Surrogate-model predictions

Formula	Space group	System	Method	Remark	Result
alpha-quartz SiO<sub>2</sub>	P3<sub>2</sub>21, No. 154	K<sub>Si</sub>–P<sub>Si</sub> center	ML-predicted HSE06	shallow levels aren't counted	transition level above valence band (+2/+1) 0.66 eV
beta-Ga2O3	C2/m	In on Ga's site next to Y on Ga's site	ML-HSE06	-	binding energy (positive if they attract) (between neutral defects) -0.02 eV
4H-SiC	-	Br<sub>C</sub>–V<sub>C</sub> center	estimated HSE06	-	binding energy (positive if they attract) (Br_C(0) + v_C(-1) → Br_C–v_C(-1)) 2.98 eV
diamond-cubic Ge	Fd-3m, No. 227	Sb<sub>Ge</sub>–Cr<sub>i</sub> center	estimated HSE06	-	binding energy (positive if they attract) (Sb_Ge(+1) + Cr_i(0) → Sb_Ge–Cr_i(+1)) 0.15 eV
wurtzite BeO	P6<sub>3</sub>mc, No. 186	As<sub>Be</sub>–B<sub>Be</sub> center	estimated HSE06	-	binding energy (positive if they attract) (As_Be(+2) + B_Be(+1) → As_Be–B_Be(+3)) -1.19 eV
corundum Al<sub>2</sub>O<sub>3</sub>	-	zinc diffusing interstitially, q = 0	ML-estimated r2SCAN	-	migration barrier 1.52 eV
cuprite (Cu<sub>2</sub>O)	-	Ta<sub>Cu</sub>–K<sub>i</sub> center	ML-HSE06	-	binding energy (positive if they attract) (Ta_Cu(+2) + K_i(+1) → Ta_Cu–K_i(+3)) -1 eV
zinc-blende ZnS	-	aluminum–vacancy pair moving on the zinc sublattice, q = -1	ML-predicted r2SCAN	-	migration barrier 1.62 eV
HfZrO4	Pc	Mn migration by the interstitial mechanism, ordered ferroelectric, charge +2	surrogate r2SCAN	-	migration barrier 2.44 eV
ZB GaAs	-	K<sub>Ga</sub>–Li<sub>i</sub> center	ML-estimated HSE06	-	binding energy (positive if they attract) (K_Ga(-1) + Li_i(+1) → K_Ga–Li_i(0)) 0.62 eV
monoclinic HfO<sub>2</sub>	-	Re<sub>Hf</sub>–Li<sub>i</sub> center	ML-estimated HSE06	-	binding energy (positive if they attract) (Re_Hf(+3) + Li_i(+1) → Re_Hf–Li_i(+4)) -0.37 eV
Si	Fd-3m	Cl migration by the interstitial mechanism, diamond-cubic, charge -1	ML-r2SCAN	-	migration barrier 1.17 eV